# Approximate values from a learned model for real and hypothetical materials (not calculations)

ML-r2SCAN+rVV10 with HSE06 band edges gives tetragonal MgSiAs$_2$ (100) on a SiZr (110) (F$\bar{4}$3m) substrate a valence offset (film less substrate) of -0.2 eV.
ML-r2SCAN+rVV10 predicts that the fcc Ni (100)/cubic PbS (110) interface (remark: this method failed a lab check) has a work of separation of 2.2 J/m².
ML-HSE06 hybrid DFT gives a vacancy on the O sublattice (V$_\text{O}$) in CdGeTeO$_6$ (P312, No. 149) (remark: further charges may be stable) a transition level above valence band (+1/0) of 2.1 eV.
ML-r2SCAN+rVV10 with HSE06 band edges predicts that the single-layer MoSSe (S side down)/Tl (10$\bar{1}$0) interface (remark: this method failed a lab check) has an electron barrier of 0.2 eV.
ML-r2SCAN+rVV10 gives Ge$_{10}$H$_{16}$O$_4$ (P$\bar{1}$, No. 2) a hole mass of 1.8 m_e.
ML-r2SCAN+rVV10 with HSE06 band edges predicts that the single-layer TiS$_3$/Cu (110) interface (remark: this method failed a lab check) has an electron barrier of 0.2 eV.
ML-r2SCAN with HSE06 band edges gives Ni incorporated on the Zn sublattice (Ni$_\text{Zn}$) in Zn$_3$BeS$_4$ (I$\bar{4}$2m, No. 121) (remark: further charges may be stable) a transition level above valence band (+1/0) of 0.4 eV.
ML-r2SCAN meta-GGA gives MnIn$_8$As$_4$Se$_{13}$ (P$\bar{1}$, No. 2) a shear modulus of 16 GPa.